# Estimates from a network trained on simulations (not simulated directly)

According to ML-r2SCAN+rVV10, Sb60Te33S7 glass (remark: a learned potential made the glass) has an elastic modulus of 24.7 GPa.
At the ML-r2SCAN meta-GGA level, a neutral Ge vacancy in Sr2Pt3Ga4Ge in P-4m2 (Ge-rich) shows a defect formation energy of 0.96 eV.
According to ML-r2SCAN with HSE06 band edges, NbO/GaP(001) (remark: this method failed a lab check) has a Schottky barrier Φn of 1.23 eV.
At the ML-HSE06 hybrid DFT level, Ti3SnO8 in Cmmm shows a predicted VBM–CBM gap of 3.32 eV.
According to ML-r2SCAN meta-GGA, PdTa3 in No. 223 has a modulus of rigidity (G) of 91 GPa.
At the ML-r2SCAN+rVV10 level, Ge2SbAs3(001) surface in No. 44 shows a surface energy γ of 0.33 J m-2.
At the ML-r2SCAN with hybrid band edges level, amorphous Hf0.6Ta0.4O2.2 on 4H-SiC (remark: a learned potential made the glass; this method failed a lab check) shows a conduction-band offset ΔEc (Hf0.6Ta0.4O2.2 relative to 4H-SiC) of 0.58 eV.
According to ML-r2SCAN meta-GGA, La4Ta3VRu2Rh6 in I-4m2 has a predicted VBM–CBM gap of 0.00 eV.
At the ML-r2SCAN meta-GGA level, InIrFeHf in No. 216 shows a free-carrier plasma frequency of 2.07 eV.
At the ML-r2SCAN+U level, TiFe2O3 in No. 187 shows a predicted VBM–CBM gap of 0.00 eV.
At the ML-r2SCAN meta-GGA level, ScNi2/O-terminated diamond(001) shows an interfacial energy σ of -4.72 J m-2.
At the ML-r2SCAN+rVV10 level, Sb19Ge10Se48S23 glass (remark: a learned potential made the glass) shows a density ρ of 4.28 g/cm^3.
According to ML-r2SCAN with HSE06 band edges, Pb on O's site in TeSeO4 in Cc (in the growth that favours it most) (remark: further charges may be stable) has a formation energy with the Fermi level at midgap of 3.61 eV.
At the ML-r2SCAN meta-GGA level, AlInZn2S5(010) surface in No. 2 shows a surface energy γ of 0.35 J m-2.
At the ML-r2SCAN with HSE06 band edges level, Gd3Si5/N-terminated diamond(001) (remark: this method failed a lab check; 4f levels left out) shows a Schottky barrier Φn of 3.26 eV.
According to ML-r2SCAN meta-GGA, Cu3WHf4 in No. 123 has an enthalpy of formation of -0.08 eV/atom.